# Machine-learning estimates for known or invented materials (not calculations)

Calculations on ScTa6Mo6 intermetallic (space group P6/mmm, No. 191) with ML-DFT-r2SCAN yield a ρ·λ of 12.0 ×10⁻¹⁶ Ω m².